# Machine-learning estimates for materials that may not exist

ML-r2SCAN+rVV10 run on NaKHCl3 (space group P2_1/m, No. 11) finished: CBM effective mass = 0.5 m_e
ML-DFT (r2SCAN) run on PdGa on diamond(111) finished: interfacial energy σ = 3.9 J m-2